# Properties predicted by machine learning

ML-r²SCAN with HSE06 band edges predicts that the O_i defect in monoclinic magnesium aluminum copper oxide MgAl2Cu12O9 [No. 13] (remark: further charges may be stable) has a transition level above valence band (+1/0) of 0.52 eV. ML-r²SCAN with HSE06 band edges gives the Pr_Ra defect in monoclinic radium aluminum phosphide Ra3Al2P4 [No. 15] (remark: further charges may be stable; 4f levels left out) a transition level above valence band (+1/0) of 1.67 eV.